ML estimates for real and hypothetical materials.

Formula & Space group & System & Method & Remark & Result \\
\hline
Sc16Ge11Se & P-4 & - & ML-r2SCAN meta-GGA & - & E_f -0.97 eV per atom \\
Rh(111)/Nb2C(01−12) (anti-CdI2 structure) interface & - & - & ML-r2SCAN+rVV10 & this method failed a lab check & separation work 4.51 J m-2 \\
InGaN2 & I-42d & Si on Ga's site & ML-r2SCAN with HSE06 band edges & further charges may be stable & charge-state transition level (0/1−) referenced to the VBM 2.18 eV \\
monolayer Bi2Te3 on VTe2 & - & - & ML-r2SCAN+rVV10 with HSE06 band edges & this method failed a lab check & Schottky barrier to the conduction band -0.18 eV \\